Estimated by a model fitted to DFT

CaO2H2 (0001) [P-3m1] with a KN3 (100) [I4/mcm] overlayer by ML-r²SCAN+rVV10 -> interface separation energy 0.35 J/m²